# Learned estimates of DFT results for materials that may not exist

The point defect W$_\text{As}$ in tetragonal CdAs$_2$ [I4$_1$22] was studied in ML-DD-RSH-CAM (remark: further charges may be stable), where its transition level above valence band (+1/0) equals 0.72 eV.

Within ML-r2SCAN+rVV10, CaCN$_2$(01$\bar{1}$2)/BaS$_3$(100) (remark: this method failed a lab check) is found to have a work of separation of 0.47 J/m².